Surrogate-model predictions for known or invented materials.

ML-r²SCAN run on C8H20N2O2Sn in Aea2 finished: static k value = 4.1